* SnIn₁₂ (I4/mmm): ML-r2SCAN meta-GGA lowest bulk plasmon energy 11.2 eV
* Mn₃Pt₄Ga (R3̄m): ML-r2SCAN meta-GGA lowest bulk plasmon energy 15.7 eV
* SrIn₃Zn₂ (Cmcm): ML-r2SCAN meta-GGA lowest bulk plasmon energy 11.1 eV
* NiRh₃W₄ (P4/mmm): ML-r2SCAN meta-GGA lowest bulk plasmon energy 13.7 eV
* Y₃ZnAl₂ (P3̄m1): ML-r2SCAN meta-GGA lowest bulk plasmon energy 13.3 eV
* Sc₄RhAu₃ (Pmm2): ML-r2SCAN meta-GGA lowest bulk plasmon energy 11.9 eV
* Ba₃Y₂Au₄ (R3̄m): ML-r2SCAN meta-GGA lowest bulk plasmon energy 8.8 eV
* InFeAg2 (P3): ML-r2SCAN meta-GGA lowest bulk plasmon energy 10.5 eV
* GaHfPdSi (F-43m): ML-r2SCAN meta-GGA lowest bulk plasmon energy 16.8 eV
* Sc4Ag2GaAl (R-3m): ML-r2SCAN meta-GGA lowest bulk plasmon energy 12.8 eV
* LuMn2 (P63/mmc): ML-r2SCAN meta-GGA lowest bulk plasmon energy 14.5 eV
* LiTi₂O₄ (Pnma): ML-r2SCAN+U lowest bulk plasmon energy 2.3 eV
* Sc6Si2C (Fm-3m): ML-r2SCAN meta-GGA lowest bulk plasmon energy 15.1 eV
* Ba₅In₄Si₃Sn₇Rh₆ (P4/nmm): ML-r2SCAN meta-GGA lowest bulk plasmon energy 12.0 eV
* Ba₉Ge₃Au₈Br₄ (I4/mmm): ML-r2SCAN meta-GGA lowest bulk plasmon energy 9.0 eV
* Sc₄IrPd₂ (R3̄m): ML-r2SCAN meta-GGA lowest bulk plasmon energy 11.8 eV